Within ML-r2SCAN+rVV10, RuAl (110) on an AlN (10−10) (wurtzite structure) substrate (remark: this method failed a lab check) is found to have a separation work of 2.61 J/m^2.
the Cs<sub>6</sub>TlGaSb<sub>4</sub> (101) surface [P-1] was studied in ML-r2SCAN+rVV10, where its surface energy per unit area equals 0.24 J/m^2.
Within ML-HSE06 + SOC, Si0.5Ge0.5/Si0.875Ge0.125 on Si0.46875Ge0.53125(110) (remark: this method failed a lab check) is found to have a conduction band discontinuity ΔE<sub>c</sub> (positive if higher in Si<sub>0.875</sub>Ge<sub>0.125</sub>) of -0.25 eV.
Pb<sub>0.22</sub>Ge<sub>0.42</sub>As<sub>0.25</sub>Sb<sub>0.11</sub> glass was studied in ML-r2SCAN+rVV10 (remark: a learned potential made the glass), where its formation energy equals 0.07 eV atom⁻¹.